Formula; Space group; Functional; ħω_p (intraband, unscreened) [eV]
Pd₅Sn; C2/m; ML-r2SCAN meta-GGA; 4.84
YCuGePt₉; Cmcm; ML-r2SCAN meta-GGA; 3.96
CaYRuPd; F4̄3m; ML-r2SCAN meta-GGA; 5.05
FZnGa₂Al; I4̄m2; ML-r2SCAN meta-GGA; 6.11